Estimates for ideal, clean interfaces

- Mo2C (111) grown on TiSi2 (010) (Cmcm): surrogate r²SCAN+rVV10 work of separation 4.3 J/m²
- PbSe (100) grown on KLaS2 (10-14): surrogate r²SCAN+rVV10 work of separation 0.81 J/m²
- P42/nmc HgI2(001) on Fd-3m ZnRh2O4(110): surrogate r²SCAN+rVV10 work of separation 0.87 J/m²
- P63/mmc Ti(0001) on Pm-3m BaSnO3(110): surrogate r²SCAN+rVV10 (remark: this method failed a lab check: work of separation) work of separation 4.08 J/m²